{"formula": "Sr2CaSi2Cd2", "sg": "P21/m", "case": "(010) surface", "xc": "ML-DFT (r2SCAN)", "surface formation energy [J/m²]": 0.8}
{"formula": "BaMgSbF", "sg": "P4/nmm", "case": "Sb antisite on the F site", "xc": "ML-hybrid DFT (HSE06)", "remark": "further charges may be stable", "acceptor level (0/-) above Ev [eV]": 1.6}
{"formula": "Ca12Ga28Te12P7N21", "sg": "Pc", "xc": "ML-DFT (r2SCAN)", "heat of formation [eV/atom]": -0.8}
{"formula": "Cs2AgVS4(112) slab", "sg": "Fddd", "case": "from the bulk band edges", "xc": "ML-hybrid DFT (HSE06)", "ionization potential (IP) [eV]": 5.4}
{"formula": "BaZnAsF", "sg": "P4/nmm", "xc": "ML-r2SCAN+rVV10", "predicted electronic band gap [eV]": 0.6}
{"formula": "ordered YErTi2Se3.5S3.5", "sg": "P3221", "xc": "ML-r2SCANh", "remark": "without LO-TO splitting", "maximum zone-center phonon frequency (no LO-TO splitting) [cm⁻¹]": 376}
{"formula": "LiMgAl4Fe6O16", "sg": "R-3m", "case": "neutral O monovacancy, O-rich regime", "xc": "ML-DFT (r2SCAN)", "E_form [eV]": 4.5}
{"formula": "BaFeTe3", "sg": "P63/mmc", "case": "(10-11) surface", "xc": "ML-DFT (r2SCAN)", "r²SCAN ΔE_ads(N) [eV]": 1.6}
{"formula": "Pb2HgCd2Se5", "sg": "C2", "case": "(201) surface", "xc": "ML-DFT (r2SCAN)", "surface formation energy [J/m²]": 0.3}
{"formula": "Al2SiIr3", "sg": "Pm-3m", "xc": "ML-DFT (r2SCAN)", "average linear thermal expansion coefficient at 300 K [ppm/K]": 10}
{"formula": "In0.4375Al0.5625As/Hg0.1875Cd0.8125S0.875Se0.125 interface, coherently strained to (001)-oriented In0.9375Al0.0625As", "xc": "ML-HSE06+SOC", "remark": "this method failed a lab check", "valence band step from the second layer to the first layer [eV]": 0.8}
{"formula": "monolayer PtSe2 contacted by Zr(0001)", "xc": "ML-r2SCAN+rVV10 with HSE06 band edges", "remark": "this method failed a lab check", "Schottky barrier Φn [eV]": 1.3}
{"formula": "GeAs2O7", "sg": "P21/c", "xc": "ML-hybrid DFT (HSE06)", "static k value": 7}
{"formula": "LiZn2AlTe4", "sg": "I-42m", "xc": "ML-r2SCAN+rVV10", "heat of formation [eV/atom]": -0.7}
{"formula": "BaLaInTiO6", "sg": "R3", "xc": "ML-hybrid DFT (HSE06)", "predicted electronic band gap [eV]": 5.0}
{"formula": "glassy titanium lanthanum tungsten oxide (La/(Ti+La+W) = 0.37, W/(Ti+La+W) = 0.05)", "xc": "ML-r2SCAN with HSE06's shift", "remark": "a learned potential made the glass; this method failed a lab check", "predicted optical band gap (Tauc) [eV]": 4.3}
{"formula": "glassy Se-Ga-Ge (26 at.% Ga and 3 at.% Ge, balance Se)", "xc": "ML-r2SCAN+rVV10", "remark": "a learned potential made the glass", "ΔE_form [eV/atom]": -0.4}
{"formula": "PtIn2 in contact with CdS(0001)", "xc": "ML-DFT (r2SCAN)", "interface energy E_int [J/m²]": 0.7}
{"formula": "PtAgAu4(011) slab", "sg": "Cmcm", "xc": "ML-r2SCAN+rVV10", "E_vac − EF [eV]": 5.1}
{"formula": "La14TlRuSe14O10", "sg": "P21", "case": "neutral O vacancy, O-rich", "xc": "ML-DFT (r2SCAN)", "E_form [eV]": 4.5}
{"formula": "CaGeMoO6", "sg": "P-31c", "case": "at 300 K", "xc": "ML-DFT (r2SCAN)", "isotope-pure lattice thermal conductivity (LTC) [W/(m·K)]": 4}
{"formula": "K2HgNb2O7(001) slab", "sg": "P-421m", "xc": "ML-r2SCAN+rVV10", "surface formation energy [J/m²]": 0.5}
{"formula": "Sr2InNbO6", "sg": "P21/c", "case": "W incorporated on the Nb sublattice", "xc": "ML-r2SCAN with HSE06 band edges", "remark": "further charges may be stable", "donor level (+/0) above Ev [eV]": 4.1}
{"formula": "Ca2La2Ru", "sg": "P4/mmm", "xc": "ML-DFT (r2SCAN)", "plasma frequency ωp [eV]": 3.0}